At the ML-r2SCAN+rVV10 level, CuTe$_2$Br (P4mm, No. 99) (temperature: 300) shows a mean lattice thermal conductivity with one isotope of each element at 300 K by the Boltzmann equation in r2SCAN of 1.2 W/(m K).

At the ML-DFT-r2SCAN level, MgSrP$_2$O$_7$ (P2$_1$/c, No. 14) (T = 300 K) shows an isotopically pure lattice thermal conductivity of 2.3 W/(m K).